Calculated results with some random noise added

Calculations on a V_O vacancy next to a H_i interstitial in polar orthorhombic HfO2 with approximate HSE06 yield an energy gain upon v_O(+2) + H_i(+1) → v_O–H_i(+3) of -0.34 eV.